Compound; Space group; System; Theory; Remark; Result
Sr2Au3Si4; Pmma; -; ML-r2SCAN meta-GGA; -; modulus of rigidity (G) 41.7 GPa
Ta2Ni on ZnS(110); -; -; ML-r²SCAN with HSE06 band edges; this method failed a lab check; Φ_Bn 1.18 eV
C2/m In2Si2O7(010) on Fm-3m GeTe(111); -; -; ML-r²SCAN+rVV10 with HSE06 band edges; -; VBO (In2Si2O7 − GeTe) -4.04 eV
fluorite-type praseodymium dihydride (111)/cubic yttrium monoselenide (100); -; -; ML-r²SCAN+rVV10; this method failed a lab check; W_sep 0.92 J m⁻²
Mo alloyed with Ca (T = 750 K); -; -; ML-r2SCAN meta-GGA; -; grain boundary segregation free energy -1.45 eV
amorphous Ba10Sb22Te23S45 (at.%); -; -; ML-r²SCAN+rVV10; a learned potential made the glass; formation energy per atom -0.35 eV/atom
BeAlCuNO2; P-1; -; ML-r2SCAN meta-GGA; -; mean linear CTE at 300 K 5.3 ppm/°C
silicon(110)–ZrNi2Ga interface, with Zr segregated at the interface; -; -; ML-r2SCAN meta-GGA; -; interfacial energy γ -0.18 J m⁻²
NaScO2(01-12); R-3m; from the bulk band edges; ML-r2SCAN meta-GGA; -; IP 5.17 eV
La31Ti; Pm-3m; -; ML-r2SCAN meta-GGA; -; electron-phonon resistivity at 300 K 132 uOhm cm
CaFe(TeO3)2; P2_1/c; -; ML-r2SCAN meta-GGA; -; estimated band-gap energy 1.14 eV
C13H17NO(001); P4_2mc; -; ML-r2SCAN meta-GGA; -; specific surface energy 0.05 J m⁻²